Estimated by a model fitted to DFT

[estimated DFT-HSE06] 4H-SiC, vanadium dopant on a silicon site neighboring a gallium dopant on a carbon site: binding energy (positive if they attract) (Ga_C(0) + vanadium_Si(0) → Ga_C–vanadium_Si(0)) = 1.52 eV
[surrogate DFT-HSE06] baddeleyite-type HfO₂, lutetium dopant on a hafnium site neighboring a carbon dopant on a hafnium site: binding energy (positive if they attract) (Fermi level at the conduction band's bottom) = -0.49 eV